Neural-network predictions for materials that may not exist (not first-principles results):

According to ML-r2SCAN, LaTaO4 (lanthanum tantalate) in I41md has a r2SCAN-calculated ε_inf of 4.59.

At the ML-HSE06 + SOC level, In0.25Al0.5625Ga0.1875N/Al0.5625Ga0.4375N on Al0.4375Ga0.5625N(10−10) (remark: this method failed a lab check) shows a band offset CBM(Al0.5625Ga0.4375N) − CBM(In0.25Al0.5625Ga0.1875N) of 0.75 eV.

According to ML-r²SCAN+rVV10, amorphous 87Al2O3-13B2O3 (mol%) (remark: a learned potential made the glass) has a ΔE_form of -3.13 eV/atom.

According to an ML model of a dielectric-dependent hybrid + SOC, SrHf0.75Ti0.25O3/K0.5Ag0.5NbO3 on NdScO3(001) (remark: this method failed a lab check) has a band offset CBM(K0.5Ag0.5NbO3) − CBM(SrHf0.75Ti0.25O3) of -1.57 eV.